Estimates, from a fitted model

Each compound, then its ML-estimated volume per atom [Å³]
H6 S1 Sn2 is 16.48
Ag1 Br12 I4 Mn1 is 35.2
Al3 H12 La1 is 10.71
Ag1 P10 is 20.6
Ga3 Na1 O10 V2 is 12.14
Na3 O12 Sb3 Sc2 is 12.30
Ga4 Ge1 S8 is 21.8
Ca2IO3F2 is 14.65
H8 I6 Mo1 N2 (P4/mnc) is 21.0
B1 Br1 H6 Na5 O4 S1 is 13.51
K2Sn2Cu2CF18 is 14.23
Ag2 Br2 C6 Cl1 F1 is 18.25
Mg1 S6 Se3 Zn8 is 21.0
C6 Cs3 F4 I2 is 24.2
Cl4 K2 Ni3 O12 P4 is 15.33
Ba₂.₈₅Sr₀.₁₅Tm₄O₉ is 16.30